Estimates, from a fitted model

Columns: ML-estimated bandgap [electron volts]; ML-estimated CTE [10⁻⁶ K⁻¹]; ML-estimated shear modulus [GPa]; ML-estimated high-frequency dielectric constant; ML-estimated melting point [K]
yttrium sesquiselenide: 2.2 10.0 25.8 6.4 1883
HfS₁.₉Te₀.₁: 1.5 11.2 26.2 7.4 1741
YSiClO₃: 7.2 7.1 52 3.2 1742
AlV(SO₄)₂: 2.9 14.5 30.8 3.0 931
Zn₃Bi₃Te₂Cl₃O₁₀: 3.2 14.3 20.7 4.3 1076
Ta4Ni2O11 (C2/c): 3.5 6.6 86 5.1 2061
Na₁.₄Li₀.₆GeO₃: 5.2 16.3 29.8 2.6 1281
ZnSn₃.₂₅Ge₀.₇₅N₆: 1.9 7.2 95 6.5 1480
MnBi₀.₁Sb₁.₉Te₄: 0.17 15.9 16.8 30 886
Nd3S(ClO2)3: 5.4 17.8 33.6 3.5 1475
CsScSe₁.₈Mo₀.₂O₆: 4.1 20.0 18.8 3.2 1172
NdBiMoO6: 2.9 10.2 39.4 5.0 1502
Ge₀.₇Si₀.₃O₂: 5.9 7.8 37.4 2.8 1394
CoSiN₂: 2.2 7.3 118 6.4 1857
InH9N3Br3: 3.9 28.2 9.5 3.0 564
Gd₂AlCrO₆: 3.9 8.6 106 4.3 2486
CBr₃: 3.7 37.7 4.86 3.7 274
B0.0338Al0.1013Ga0.365In0.5P: 2.0 5.6 41.5 9 1286
CuAl₀.₃Ga₀.₇Te₂: 1.5 9.3 24.9 9 1123
Zn₃TeP₃: 1.4 9.2 38.9 10 1328
KGdFe2SO8: 2.3 9.9 37.9 3.5 1344
Ni2H3FO3: 4.1 14.9 40.7 2.9 1105
Mg0.97Cd0.03O: 7.0 11.3 121 3.0 2765
EuErAgSe₃: 1.8 12.3 26.5 7.2 1485
K2HfCl6: 5.1 33.1 8.5 2.8 1015
Mg₅Fe₂.₉₁Cr₀.₀₉O₉F: 2.5 9.8 76 3.8 1862
TlBi₀.₁₇Sb₀.₈₃Te₂ (#166): 0.22 19.8 19.4 36 840
BaTiO0.3S2.7: 0.55 20.8 30.0 9 1478
Na₅AgGe₂Te₇: 1.2 26.6 8.2 7.2 810
KFeW₃O₈: 1.0 7.7 69 5.9 1630
Sr₀.₂₅Na₂V₄Mg₀.₇₅O₁₂: 2.8 12.0 28.6 3.5 1090
Bi4Pd(SO3)4: 2.0 12.5 22.1 4.7 949